{"formula": "ScRuIrGa", "sg": "F-43m", "xc": "ML-r2SCAN", "mean interband ε2 from 800 to 2500 nm": 17.5}
{"formula": "intermetallic BaOsGa4", "sg": "Pmma", "xc": "ML-r2SCAN", "mean interband ε2 from 800 to 2500 nm": 22.4}